Surrogate-model predictions

P on the Si sublattice paired with the Na_Si substitutional defect at nearest-neighbour distance in quartz (SiO2) (P3221) was studied in estimated HSE06 (remark: shallow levels aren't counted), where its 0/-1 level relative to the VBM equals 2.58 eV.

One H atom in an interstitial position adjacent to Li on the La sublattice in hexagonal La2O3 was studied in ML-HSE06 (remark: shallow levels aren't counted), where its transition level above valence band (-1/-3) equals 3.84 eV.

Within ML-HSE06, the Be_Si-Pt_C complex in 4H-SiC (P63mc) is found to have a E_B (neutral) of 4.64 eV.

Substitutional Be on the Si site directly beside Si at a site normally held by N in β-Si3N4 (P63/m) was studied in estimated HSE06, where its association energy for Be_Si(0) + Si_N(+2) + h⁺ → Be_Si–Si_N(+3) equals 7.23 eV.